Machine-learning estimates, not calculations

At the ML-r2SCAN+rVV10 level, P63/mmc Co(10-10) on R-3m RbDyO2(10-14) (remark: this method failed a lab check: work of separation) shows a work of separation of 1.09 J/m².

According to ML-r2SCAN+rVV10, a tetragonal Bi2OS2(001)/tetragonal InGaAs2(001) [zincblende (100)] stack has a work of separation of 0.58 J/m².

According to ML-r2SCAN+rVV10, a hexagonal WB2(0001)/cubic MnS(100) stack (remark: this method failed a lab check: work of separation) has a work of separation of 2.44 J/m².

At the ML-r2SCAN+rVV10 level, Pnma MoO3(100) on P4/nmm LaOF(100) shows a work of separation of 0.47 J/m².

According to ML-r2SCAN+rVV10, a ζ-Fe2N-type W2C(101)/hexagonal NbSe2(0001) stack has a work of separation of 2.49 J/m².

According to ML-r2SCAN+rVV10, a cubic Rb2O(110)/rhombohedral Y6WO12(01-12) stack has a work of separation of 1.64 J/m².

According to ML-r2SCAN+rVV10, a cubic Ca3BiN(110)/rhombohedral double perovskite Ba2BiSbO6(11-20) stack has a work of separation of 0.82 J/m².

According to ML-r2SCAN+rVV10, Pm-3m SrZrO3(100) on C2/c Ba2ZnO3(001) has a work of separation of 1.62 J/m².

According to ML-r2SCAN+rVV10, a monoclinic MoTe2(001)/tetragonal Mo5Si3(110) stack has a work of separation of 1.51 J/m².

According to ML-r2SCAN+rVV10, the Sr(111)–VSi-terminated V3Si(001) (A15 type) interface (remark: this method has passed no lab check, and failed one on pairs that react) has a work of separation of 1.92 J/m².

At the ML-r2SCAN+rVV10 level, a CsCl-type HoMg(100)/anti-ThCr2Si2-type Gd2BiO2(101) stack shows a work of separation of 2.45 J/m².

At the ML-r2SCAN+rVV10 level, a CsCl-type HoMg(100)/tetragonal CoSn2(110) stack shows a work of separation of 2.91 J/m².

At the ML-r2SCAN+rVV10 level, a cubic LaS(100)/cubic YB6(111) stack shows a work of separation of 1.14 J/m².

At the ML-r2SCAN+rVV10 level, a monoclinic La2SiO5(100)/orthorhombic MgSiN2(010) stack shows a work of separation of 1.45 J/m².

According to ML-r2SCAN+rVV10, the CuZn(110)–NiGe(210) (MnP type) interface (remark: this method has passed no lab check, and failed one on pairs that react) has a work of separation of 2.4 J/m².

According to ML-r2SCAN+rVV10, a hexagonal Ru2B3(10-12)/cubic LuPd(110) stack has a work of separation of 3.69 J/m².

According to ML-r2SCAN+rVV10, a hexagonal LiPd(0001)/orthorhombic ZrPtGe(100) stack has a work of separation of 3.73 J/m².

According to ML-r2SCAN+rVV10, Pmn21 Cu2HgSiSe4(010) on R-3m RbTmS2(0001) has a work of separation of 0.29 J/m².

According to ML-r2SCAN+rVV10, the Be(0001)–Sr-terminated SrHfO3(101) (orthorhombic perovskite type) interface (remark: this method failed a lab check: a work of adhesion's change between two substrates) has a work of separation of 1.25 J/m².

At the ML-r2SCAN+rVV10 level, a tetragonal Sr2ZnN2(001)/tetragonal CaMoO4(001) stack shows a work of separation of 0.88 J/m².

At the ML-r2SCAN+rVV10 level, a rhombohedral Ni3Se2(10-11)/MAX-phase Zr2InN(0001) stack shows a work of separation of 3.47 J/m².

According to ML-r2SCAN+rVV10, a trigonal Zr5Te6(11-20)/tetragonal BaS3(001) stack (remark: this method failed a lab check: work of separation) has a work of separation of 2.25 J/m².

According to ML-r2SCAN+rVV10, a B32 LiGa(110)/tetragonal Mo5Si3(101) stack has a work of separation of 2.56 J/m².

At the ML-r2SCAN+rVV10 level, a hexagonal TiB2(10-12)/tetragonal MnGa(001) stack shows a work of separation of 4.56 J/m².